Machine-learning estimates for possibly hypothetical materials

We ran ML-r2SCAN+rVV10 on AmTlTe₂ in No. 166 and found that its high-frequency edge of the phonon DOS is 140 cm⁻¹.
We ran ML-DFT (r2SCAN) on TaYbS₄ in No. 13 and found that its high-frequency edge of the phonon DOS is 409 cm⁻¹.
We ran ML-DFT (r2SCAN) on UPb₂TeO₈ in No. 14 and found that its high-frequency edge of the phonon DOS is 818 cm⁻¹.
When Sr3Ta8Ge2B4 in R-3m is calculated with ML-DFT (r2SCAN), the high-frequency edge of the phonon DOS is 637 cm⁻¹.
We ran ML-DFT (r2SCAN) on Mn₁₆Ti₆Si₇ in No. 225 and found that its high-frequency edge of the phonon DOS is 442 cm⁻¹.
When Dy₂SrTe₄ in No. 62 is calculated with ML-DFT (r2SCAN), the high-frequency edge of the phonon DOS is 175 cm⁻¹.
We ran ML-DFT (r2SCAN) on Pd₆La₅ in No. 65 and found that its high-frequency edge of the phonon DOS is 147 cm⁻¹.
When Zr2RuPtP2 in I-42d is calculated with ML-DFT (r2SCAN), the high-frequency edge of the phonon DOS is 367 cm⁻¹.